Formula	Method	Remark	ΔEf [eV atom⁻¹]
amorphous Zn47Ga31Si16Sn6 oxide	ML-r2SCAN+rVV10	a learned potential made the glass	-2.00